These calculated values have been blurred a little, so none is exact.

Approximate DFT-r2SCAN band offset shift (Ge − Si0.25Ge0.75) for substitutional C on Ge or Si sites at the Ge/Si0.25Ge0.75(001) interface (0.79×10¹⁴ per cm²) (remark: the alloy is an ordered stand-in): about -0.01 eV.
Our approximate DFT-r2SCAN estimate of the shift of the VBO and CBO (InAs − GaSb) for substitutional Al on the Ga site at the InAs/GaSb(001) interface (1.33×10¹⁴ per cm²) is -0.02 eV.
For substitutional Sb on the P site at the In0.5Al0.5P/In0.5Ga0.5P(001) interface (1.55×10¹⁴ per cm²), approximate DFT-r2SCAN gives the shift of the VBO and CBO (In0.5Al0.5P − In0.5Ga0.5P) as about 0.0 eV.
The value we adopt for the approximate DFT-r2SCAN shift of the VBO and CBO (In0.5Al0.5As − InP) of iron substituted for aluminum or indium at the interface between In0.5Al0.5As and the InP(001) substrate (1.43×10¹⁴ per cm²) is about -0.01 eV.
The shift of the VBO and CBO (AlN − GaN) for substitutional P on the N site at the AlN/GaN(0001) interface (0.71×10¹⁴ per cm²), according to approximate DFT-r2SCAN, is -0.04 eV.
The value we adopt for the approximate DFT-r2SCAN shift of the VBO and CBO (Al0.25Ga0.75As − GaAs) of substitutional P on the As site at the Al0.25Ga0.75As/GaAs(001) interface (1.56×10¹⁴ per cm²) is 0.0 eV.
Estimated shift of the VBO and CBO (AlAs − GaAs) for indium substituted for aluminum or gallium at the interface between AlAs and the GaAs(001) substrate (1.56×10¹⁴ per cm²) (approximate DFT-HSE06): about -0.01 eV.
For a system consisting of boron substituted for aluminum or gallium at the interface between Al0.5Ga0.5As and the GaAs(001) substrate (1.56×10¹⁴ per cm²), the approximate DFT-r2SCAN shift of the VBO and CBO (Al0.5Ga0.5As − GaAs) is about -0.01 eV.
According to approximate DFT-r2SCAN, the band line-up shift (Si0.5Ge0.5 minus Ge) for Si0.5Ge0.5 on Ge(001) with a substitutional C impurity (Ge or Si site) at the interface (0.78×10¹⁴ per cm²) (remark: the alloy is an ordered stand-in) equals 0.01 eV.
Using approximate DFT-r2SCAN, we find that the shift of the VBO and CBO (Al0.5Ga0.5As − GaAs) for Bi in place of As at the interface of Al0.5Ga0.5As on GaAs(001) (1.56×10¹⁴ per cm²) is about 0.0 eV.
Note that the approximate DFT-HSE06 band line-up shift (GaP minus Si) for the GaP/Si(001) heterojunction with Sn replacing an interfacial Si atom (1.69×10¹⁴ per cm²) is 0.01 eV.
